Calculated results with some random noise added

diamond cubic Si (Fd-3m), Al-on-Si substitution and one Au atom in place of a host Si atom side by side by approximate HSE06 → binding energy of the complex formed via Al_Si(-1) + Au_Si(+1) + h⁺ → Al_Si–Au_Si(+1) 1.19 eV
monoclinic HfO2, nearest-neighbor pair of substitutional strontium on the hafnium sublattice and barium on the hafnium site by approximate HSE06 (remark: the host may rearrange around Ba_Hf–Sr_Hf(0); the host may rearrange around Ba_Hf(0); the host may rearrange around Sr_Hf(0)) → defect-pair binding energy for Ba_Hf(0) + Sr_Hf(0) → Ba_Hf–Sr_Hf(0) 1.81 eV
4H-SiC, germanium substituting for silicon paired with silicon replacing a carbon atom by approximate HSE06 (remark: Ge_Si–Si_C(0) can rearrange into a lower defect) → energy lowering upon pairing, Ge_Si(0) + Si_C(0) → Ge_Si–Si_C(0) 0.09 eV